Formula	Symmetry	Functional	Resistivity at 300 K [μΩ cm]
Pu4Se3S2	C2/m	ML-r2SCAN	116
NiAs2Pt	Pnn2	ML-PBEsol	20.5
HfCuAs	P63mc	ML-PBEsol+SOC	48
VIr2	Immm	ML-PBEsol+SOC	21.9
MgNb14Si4	P4/nmm	ML-r2SCAN	102
Th2As3S	P21/m	ML-r2SCAN	36.9
DyPdCuGe2	P21/c	ML-r2SCAN	18.6
PrCoSn	Pnma	ML-r2SCAN	158
LaCu5	P6/mmm	ML-PBEsol	22.2
Al8InC4	C2/m	ML-r2SCAN	25.0
U2Ir3Ga	P63/mmc	ML-r2SCAN	97
CuO2	Immm	ML-r2SCAN	26.4